Machine-learning estimates, not calculations

1. Cu<sub>2</sub>CdGeTe<sub>4</sub>(110) [I-42m]/GaSb(110) [F-43m] interface: ML-estimated r2SCAN+rVV10 work of separation W<sub>sep</sub> 0.73 J m⁻²
2. Sr<sub>2</sub>NI(0001) [R-3m]/CaAl<sub>4</sub>O<sub>7</sub>(110) [C2/c] interface: ML-estimated r2SCAN+rVV10 work of separation W<sub>sep</sub> 0.39 J m⁻²
3. ZrW<sub>2</sub>(110) [Fd-3m]/Mo<sub>2</sub>B(101) [I4/mcm] interface: ML-estimated r2SCAN+rVV10 work of separation W<sub>sep</sub> 6.65 J m⁻²
4. V<sub>3</sub>B<sub>4</sub>(110) [Immm]/ThP(100) [Fm-3m] interface: ML-estimated r2SCAN+rVV10 work of separation W<sub>sep</sub> 2.42 J m⁻²
5. PtS(100) [P4<sub>2</sub>/mmc]/CaMg<sub>2</sub>N<sub>2</sub>(0001) [P-3m1] interface: ML-estimated r2SCAN+rVV10 work of separation W<sub>sep</sub> 2.15 J m⁻²
6. TiGa<sub>3</sub>(101) [I4/mmm]/Tc(10-10) [P6<sub>3</sub>/mmc] interface: ML-estimated r2SCAN+rVV10 work of separation W<sub>sep</sub> 3.94 J m⁻²
7. Hf<sub>2</sub>Si(001) [I4/mcm]/P(010) [Cmce] interface: ML-estimated r2SCAN+rVV10 (remark: this method failed a lab check: work of separation) work of separation W<sub>sep</sub> 3.17 J m⁻²
8. Ta-terminated TaN(10−11) (tungsten carbide type)/Ag(001) interface: ML-estimated r2SCAN+rVV10 (remark: this method has passed no lab check, and failed one on pairs that react) work of separation W<sub>sep</sub> 2.82 J m⁻²
9. Bi<sub>4</sub>Se<sub>3</sub>(0001) [R-3m]/Si<sub>3</sub>N<sub>4</sub>(10-10) [P6<sub>3</sub>/m] interface: ML-estimated r2SCAN+rVV10 (remark: this method failed a lab check: work of separation) work of separation W<sub>sep</sub> 0.97 J m⁻²
10. Im-3m Na(111) on P63mc BeO(10-10): ML-estimated r2SCAN+rVV10 (remark: this method failed a lab check: work of separation) work of separation W<sub>sep</sub> 0.5 J m⁻²
11. PtSe<sub>2</sub>(0001) [P-3m1]/RbLaO<sub>2</sub>(0001) [R-3m] interface: ML-estimated r2SCAN+rVV10 (remark: this method failed a lab check: work of separation) work of separation W<sub>sep</sub> 0.37 J m⁻²
12. CoSi<sub>2</sub>(111) [Fm-3m]/Hf<sub>2</sub>Si(101) [I4/mcm] interface: ML-estimated r2SCAN+rVV10 work of separation W<sub>sep</sub> 3.64 J m⁻²
13. Pnma PtSi(101) on Cmcm DyCl3(010): ML-estimated r2SCAN+rVV10 (remark: this method failed a lab check: work of separation) work of separation W<sub>sep</sub> 0.61 J m⁻²
14. KF(100) [Fm-3m]/Cs<sub>2</sub>PbCl<sub>6</sub>(100) [Fm-3m] interface: ML-estimated r2SCAN+rVV10 work of separation W<sub>sep</sub> 0.17 J m⁻²
15. Fm-3m Pt(110) on P3121 AlAsO4(01-12): ML-estimated r2SCAN+rVV10 (remark: this method failed a lab check: work of separation) work of separation W<sub>sep</sub> 1.56 J m⁻²
16. pseudobrookite-type Ta<sub>3</sub>N<sub>5</sub>(110)/Na(110) interface: ML-estimated r2SCAN+rVV10 (remark: this method failed its lab check) work of separation W<sub>sep</sub> 1.04 J m⁻²